| crystal | theory | remark | estimated Tauc gap [eV] |
|---|---|---|---|
| amorphous Ba0.72Si0.17Y0.11O1.225 | ML-r2SCAN with HSE06's shift | a learned potential made the glass; this method failed a lab check | 4.32 |
| amorphous Zr40Ti33Y27 oxide | ML-r2SCAN with HSE06's shift | a learned potential made the glass; this method failed a lab check | 4.42 |
| amorphous Hf53Si28Lu19 oxide | ML-r2SCAN with HSE06's shift | a learned potential made the glass; this method failed a lab check | 5.76 |
| amorphous Zr50Ti43La7 oxide | ML-r2SCAN with HSE06's shift | a learned potential made the glass; this method failed a lab check | 4.31 |
| amorphous Ti0.54Ba0.27Mg0.19O1.54 | ML-r2SCAN with HSE06's shift | a learned potential made the glass; this method failed a lab check | 4.54 |
| amorphous Al0.6Hf0.21La0.19O1.605 | ML-r2SCAN with HSE06's shift | a learned potential made the glass; this method failed a lab check | 5.98 |
| amorphous Zr0.49Sc0.29Hf0.22O1.855 | ML-r2SCAN with HSE06's shift | a learned potential made the glass; this method failed a lab check | 5.19 |
| amorphous Ga0.1Ge0.04Se0.79S0.07 | ML-r2SCAN with HSE06's shift | a learned potential made the glass; this method failed a lab check | 1.44 |
| amorphous B0.94K0.06O1.44 | ML-r2SCAN with HSE06's shift | a learned potential made the glass; this method failed a lab check | 7.87 |
| amorphous Hf0.34P0.32Se0.34 | ML-r2SCAN with HSE06's shift | a learned potential made the glass; this method failed a lab check | 2.16 |
| amorphous P53Zr25Al22 oxynitride with 20% N | ML-r2SCAN with HSE06's shift | a learned potential made the glass; this method failed a lab check | 4.47 |
| amorphous Hf0.62Ge0.35B0.03O1.985 | ML-r2SCAN with HSE06's shift | a learned potential made the glass; this method failed a lab check | 5.23 |
| amorphous As41Ge10Se49 | ML-r2SCAN with HSE06's shift | a learned potential made the glass; this method failed a lab check | 1.45 |
| amorphous LaHfZrOxNy (La:Hf:Zr = 41:37:22, O:N = 57:43) | ML-r2SCAN with HSE06's shift | a learned potential made the glass; this method failed a lab check | 3.20 |
| amorphous Ge0.05Sb0.24Te0.64S0.07 | ML-r2SCAN with HSE06's shift | a learned potential made the glass; this method failed a lab check | 0.59 |
| amorphous TiInOxNy (Ti:In = 96:4, O:N = 72:28) | ML-r2SCAN with HSE06's shift | a learned potential made the glass; this method failed a lab check | 3.13 |
| amorphous SiMgOxNy (Si:Mg = 91:9, O:N = 94:6) | ML-r2SCAN with HSE06's shift | a learned potential made the glass; this method failed a lab check | 6.65 |
| amorphous Si0.59Se0.41 | ML-r2SCAN with HSE06's shift | a learned potential made the glass; this method failed a lab check | 1.76 |
| amorphous HfLaZrOxNy (Hf:La:Zr = 47:27:26, O:N = 95:5) | ML-r2SCAN with HSE06's shift | a learned potential made the glass; this method failed a lab check | 4.44 |
| amorphous Al0.49B0.3Si0.14La0.07O1.57 | ML-r2SCAN with HSE06's shift | a learned potential made the glass; this method failed a lab check | 6.69 |
| amorphous Hf0.84Ba0.12La0.04O1.86 | ML-r2SCAN with HSE06's shift | a learned potential made the glass; this method failed a lab check | 5.52 |
| amorphous Ti0.75P0.13Se0.12 | ML-r2SCAN with HSE06's shift | a learned potential made the glass; this method failed a lab check | 3.01 |
| amorphous In0.07Si0.24Te0.69 | ML-r2SCAN with HSE06's shift | a learned potential made the glass; this method failed a lab check | 1.06 |
| amorphous Nb0.51Ti0.35W0.14O2.395 | ML-r2SCAN with HSE06's shift | a learned potential made the glass; this method failed a lab check | 4.04 |